Predictions of a model fitted to DFT for materials that may not exist

amorphous Nb19.3Ti10.8O69.9 | ML-r2SCAN+rVV10 (remark: a learned potential made the glass) | E-modulus: 83 GPa